# Learned estimates of DFT results for possibly hypothetical materials (not simulated directly)

Calculations on Hg0.25Cd0.75Te/CdTe on CdS0.125Te0.875(001) with ML-HSE06 + spin-orbit coupling (remark: this method failed a lab check) yield a CBO (second layer relative to the first layer) of 0.34 eV.
Calculations on LaEr2Al3O9 (Pnma) with ML-r²SCAN+U (remark: without LO-TO splitting) yield a top zone-centre optical mode of 783 cm⁻¹.
With an ML model of the study of a defect (r²SCAN, against HSE06's band edges, with one trapped carrier's self-interaction removed), we obtain for an In antisite on the La site in InLa₃O₆ (P-1, triclinic) (remark: further charges may be stable) a defect formation energy at mid-gap under the most favorable growth conditions of 0.78 eV.
Calculations on Ta₂V₃Mo₃ (Immm, orthorhombic) with ML-r2SCAN yield a bulk modulus B0 of 223 GPa.
Calculations on Y2Pt2O7 (Fd-3m) with ML-r²SCAN and HSE06 yield a static k value of 12.9.
With ML-r²SCAN with HSE06 band edges, we obtain for a Ni-for-Y substitution in LaY₇O₁₂ (C2/c, monoclinic) (remark: further charges may be stable) a trap level Et − Ev (0/1−) of 1.84 eV.
Calculations on the BN(0001) (P6₃/mmc)/CaPtF₆(01-12) (R-3) heterojunction with ML-r²SCAN+rVV10 with HSE06 band edges yield a VBO (film relative to the substrate) of 2.55 eV.
Calculations on Ca₅GeCN₆ (P-6, hexagonal) with ML-r2SCAN yield a bulk modulus B0 of 81 GPa.
With ML-r²SCAN+rVV10, we obtain for amorphous As17Ge18Si10Se55 (remark: a learned potential made the glass) an E_form of -0.18 eV atom⁻¹.
Calculations on Sr₄P₂O(001) (I4/mmm) on a GaAs(110) (F-43m) substrate with ML-r²SCAN+rVV10 (remark: this method failed a lab check) yield a W_sep of 0.64 J m-2.
With ML-r2SCAN, we obtain for Ba2SrTi9O21 (P21) a CBM effective mass of 5.6 m0.
With ML-r2SCAN, we obtain for a-Al₀.₄₄Si₀.₃₈La₀.₁₈O₁.₆₉ (remark: a learned potential made the glass) an estimated energy gap including band tails of 4.30 eV.
Calculations on RaSnSiTe4 (Ama2) with ML-r²SCAN+rVV10 yield an enthalpy of formation of -0.70 eV atom⁻¹.
Calculations on amorphous zinc hafnium lanthanum oxynitride (Zn₀.₆₇Hf₀.₁₉La₀.₁₄O₀.₉₉₆N₀.₁₇₆) with ML-r²SCAN+rVV10 (remark: a learned potential made the glass) yield a Young modulus of 97 GPa.
Calculations on the BaHf₀.₇₅Ti₀.₂₅O₃/BaSnO₃ heterojunction, coherently strained to (001)-oriented PbSnO₃ with an ML model of a dielectric-dependent hybrid + spin-orbit coupling (remark: this method failed a lab check) yield a CBO (second layer relative to the first layer) of -1.50 eV.
Calculations on a N-for-Se substitution in In₂Se₃ (Cc, monoclinic) with ML-HSE06 (remark: further charges may be stable) yield a trap level Et − Ev (0/1−) of 0.38 eV.